Surrogate-model predictions

compound, symmetry, system, functional, result
InGaZnO4, P2/m, "Ti_In-V_O complex, an ordered alloy", estimated HSE06, binding energy (positive if they attract) (Fermi level at the conduction band's bottom) -0.25 eV
3C-SiC, -, Ru on Si's site next to a vacancy of C, surrogate HSE06, Fermi-level-dependent binding energy at the conduction band's bottom 2.79 eV
wurtzite GaN, -, "nearest-neighbor pair of an extra, interstitial F atom and a Be_i interstitial", ML-estimated HSE06, binding energy with the Fermi level at the valence band's top 0.16 eV
wurtzite AlN, -, nearest-neighbor pair of substitutional oxygen on the nitrogen sublattice and a Ba_Al substitution, estimated HSE06, binding energy (positive if they attract) (Ba_Al(-1) + O_N(-1) → Ba_Al–O_N(-2)) 0.94 eV
θ-Al2O3, -, Mg occupying one Al site paired with one Zr atom in place of a host Al atom at nearest-neighbour distance, ML-HSE06, binding energy of the pair in charge state +1 0.24 eV
monoclinic HfO2, P21/c, Zr on Hf's site next to interstitial Ni, surrogate HSE06, binding energy (positive if they attract) (Fermi level at the conduction band's bottom) 0.23 eV
bulk hexagonal BN, -, Cl_N-Nb_B pair, ML-HSE06, binding energy (attraction positive) for Cl_N(0) + Nb_B(-1) → Cl_N–Nb_B(-1) 3.42 eV
monoclinic ZrO2, -, Ag_Zr-Al_Zr complex, ML-HSE06, neutral complex dissociation energy 1.33 eV
molybdenite (MoS2), P63/mmc, 1NN complex of Mg at a site normally held by Mo with P on the S sublattice, ML-estimated HSE06, binding energy evaluated at the valence band's top 1.3 eV
alpha-quartz SiO2, -, interstitial Be adjacent to a single As atom replacing Si, ML-estimated HSE06, "complex binding energy, As_Si(+1) + Be_i(+2) → As_Si–Be_i(+3) -2.18 eV"
zinc-blende InP, -, C on P's site next to Mn on In's site, ML-predicted HSE06, binding energy (positive if they attract) (between neutral defects) 0.7 eV
zinc-blende GaAs, F-43m, F on As's site next to Sr on Ga's site, ML-HSE06, binding energy when E_F lies at the valence band's top 1.88 eV
β-Si3N4, -, nearest-neighbour pair of substitutional O on the N site and Zr occupying one Si site, ML-HSE06, energy gain upon O_N(+1) + Zr_Si(0) → O_N–Zr_Si(+1) 0.71 eV
zinc-blende SiGe, F-43m, "Ge on Si's site next to interstitial vanadium (V, which isn't a vacancy), an ordered alloy", surrogate HSE06, binding energy for (Ge_Si-vanadium_i)⁰ formed from Ge_Si⁰ + vanadium_i⁰ (> 0 is attractive) 0.3 eV
cubic Y2O3, -, substitutional F on the O site immediately neighbouring the Sc_Y substitutional defect, surrogate HSE06, binding energy (positive if they attract) (between neutral defects) 0.22 eV
B1 MgO, -, Be_i defect next to Ga occupying one Mg site, estimated HSE06, binding energy in the neutral charge state 1.32 eV
ceria (CeO2), Fm-3m, substitutional Ti on the Ce sublattice beside Al on the Ce site, ML-HSE06, "energy lowering upon pairing, Al_Ce(+1) + Ti_Ce(0) → Al_Ce–Ti_Ce(+1) 0.67 eV"
anatase TiO2, I41/amd, nearest-neighbour pair of the I-on-O substitution and one Mn atom in an interstitial position, ML-HSE06, energy released by the reaction I_O(+1) + Mn_i(0) → I_O–Mn_i(+1) -0.01 eV
"Hf0.5Zr0.5O2 in hafnia's polar orthorhombic form, with Hf and Zr in alternate (001) planes", -, La on the Zr site next to a Li atom at an interstitial site, surrogate HSE06, binding energy with the Fermi level at the host's own trapped hole's level -0.05 eV
diamond, -, Ga_C-Si_C complex, ML-HSE06, binding energy (attraction positive) for Ga_C(0) + Si_C(0) → Ga_C–Si_C(0) -0.99 eV
zinc-blende ZnS, -, W on the Zn sublattice in the first coordination shell of interstitial F, ML-estimated HSE06, pair binding energy for a Fermi level at mid-gap 1.09 eV
β-Ga2O3, -, substitutional Be on the Ga sublattice next to an O interstitial, ML-HSE06, binding energy for E_F pinned at the host's own trapped hole's level 1.12 eV
diamond cubic Si, -, complex of an In_Si substitution and W in place of one Si atom, ML-HSE06, energy gain upon In_Si(-1) + W_Si(+2) → In_Si–W_Si(+1) 1.46 eV
orthorhombic Si2N2O, -, nearest-neighbor pair of a V_N vacancy and As on the N site, estimated HSE06, binding energy (positive if they attract) (As_N(0) + v_N(0) → As_N–v_N(0)) 0.96 eV
tetragonal SrTiO3, -, complex of Cd at a Ti site and substitutional Mg on the Sr sublattice, surrogate HSE06, binding energy (positive if they attract) (between neutral defects) 0.28 eV
bixbyite In2O3, -, nearest-neighbor pair of a Sr_In substitution and P on the In site, ML-HSE06, binding energy of the pair in charge state +1 1.28 eV
germanium, -, phosphorus substitutional complexed with interstitial vanadium, ML-estimated HSE06, Eb (positive = bound) for (P_Ge–vanadium_i)^+2 from P_Ge^+1 + vanadium_i^+1 -0.14 eV
wurtzite ZnO, P63mc, 1NN complex of one Ge atom in place of a host Zn atom with a single Mg atom replacing Zn, ML-estimated HSE06, binding energy (positive if they attract) (Fermi level at mid-gap) 0 eV
zinc-blende ZnSe, F-43m, vacancy left by a missing Zn atom with the Cr_i defect as its nearest neighbour, surrogate HSE06, pair binding energy for a Fermi level at the valence band's top 1.19 eV
fluorite CaF2, -, "complex of Mg at a Ca site and an extra, interstitial K atom", surrogate HSE06, energy gain upon Mg_Ca(0) + K_i(-1) → Mg_Ca–K_i(-1) 0.86 eV